Estimates from a network trained on simulations for known or invented materials (not calculations)

(1 0 0)-oriented monoclinic Au3F8 surface [P21/c] by ML-r2SCAN+rVV10 => ionization energy 8.23 eV
(1 0 0)-oriented orthorhombic KNaGa2Sb8 surface [Pmn21] by ML-r2SCAN+rVV10 => ionization energy 3.92 eV
(11-20)-oriented rhombohedral Li2Ta4O11 surface [R-3c] by ML-r2SCAN+rVV10 => ionization energy 7.54 eV
(0 1 0)-oriented monoclinic Mg3In2Sn3Sb2As3N3 surface [Cc] by ML-r2SCAN+rVV10 => ionization energy 4.79 eV
(1 2 1)-oriented orthorhombic TmAlO3 surface [Pnma] by ML-r2SCAN+rVV10 (remark: 4f levels left out) => ionization energy 6.78 eV
(1 1 0)-oriented monoclinic Ag2CdGeTe2Se2 surface [C2] by ML-r2SCAN => ionization energy 5.43 eV
Mg2OS [Pmmn], (012) surface by ML-r2SCAN => ionization energy 5.43 eV
(1 0 -2)-oriented monoclinic Rb2TeS4 surface [P21/c] by ML-r2SCAN+D4 => ionization energy 4.58 eV